Estimated by a model fitted to DFT

estimated HSE06 gives Ge on Zr's site next to P on O's site in ZrSiO4 in I41/amd (remark: shallow levels aren't counted) a position of the +5/+3 level above the VBM of 1.44 eV.
ML-estimated HSE06 gives a complex of a Nb atom occupying a Si site and Sn replacing a Si atom in alpha-quartz SiO2 in P3221 a charge-conserving binding energy for Nb_Si(-1) + Sn_Si(0) → Nb_Si–Sn_Si(-1) of 0.94 eV.
ML-HSE06 gives a nearest-neighbor pair of interstitial N and substitutional Ti on the C sublattice in 4H-SiC in P63mc a neutral binding energy of 0.81 eV.
ML-predicted HSE06 gives Si replacing a Ca atom beside P in place of one F atom in fluorite CaF2 (remark: shallow levels aren't counted) a +1/0 ionization level above the VBM of 4.62 eV.
ML-HSE06 gives a complex of a C atom at an interstitial site and interstitial K in zinc-blende ZnSe in F-43m an energy released by the reaction C_i(+2) + K_i(+1) → C_i–K_i(+3) of -0.47 eV.
estimated HSE06 gives the Co interstitial adjacent to one C atom in place of a host Ce atom in ceria (CeO2) a reaction energy gain for C_Ce(-2) + Co_i(0) → C_Ce–Co_i(-2) of 2.52 eV.
ML-HSE06 gives Ga on N's site next to a vacancy of N in wurtzite AlN a complex binding energy for total charge -2 of 1.61 eV.
ML-estimated HSE06 predicts that interstitially diffusing Cl with charge +3 in wurtzite GaN has an activation energy for migration of 1.65 eV.
ML-HSE06 gives B occupying one C site directly beside the Si_C substitutional defect in C in Fd-3m (remark: shallow levels aren't counted) a location of ε(0/-1) above the valence band edge of 1.66 eV.
ML-r2SCAN predicts that Mn_C with a neighbouring V_C in rock-salt TaC has a kinetic barrier to long-range diffusion of 4.15 eV.
ML-predicted HSE06 gives the C_Hf-Ta_Hf pair in HfZrO4 in Pc (an ordered alloy) (remark: shallow levels aren't counted) a ε(+1/-1) − E_V of 4.2 eV.
ML-HSE06 gives the +2 state of mobile interstitial Co in orthorhombic YF3 a migration enthalpy of 1.71 eV.